Neural-network predictions (not calculations).

compound & space group & theory & remark & minimum lattice thermal conductivity [W/(m K)] \\
\hline
Mg$_8$Pt$_5$ & I$\bar{4}$3m, cubic & ML-r2SCAN & probably metallic, and in good metals electrons carry most of the heat & 0.686 \\
Sc5V3In2Re3Ni6 & P1 & ML-r2SCAN & probably metallic, and in good metals electrons carry most of the heat & 0.95 \\
K$_3$ReO$_2$C$_4$Br$_4$ & P$\bar{1}$, triclinic & ML-r2SCAN & - & 0.358 \\
Mn$_2$NiSb$_4$ & Fd$\bar{3}$m, cubic & ML-r2SCAN & probably metallic, and in good metals electrons carry most of the heat & 0.564 \\
Si$_6$H$_8$N$_2$O$_2$ & P2$_1$/c, monoclinic & ML-r2SCAN+rVV10 & - & 0.94 \\
PtTi$_2$C & Pmmn, orthorhombic & ML-r2SCAN & probably metallic, and in good metals electrons carry most of the heat & 1.14 \\
ZrCoV & Pnma & ML-r2SCAN & probably metallic, and in good metals electrons carry most of the heat & 0.97 \\
CuAg$_3$Ca$_2$Ge$_4$ & P$\bar{4}$m2, tetragonal & ML-r2SCAN & probably metallic, and in good metals electrons carry most of the heat & 0.572 \\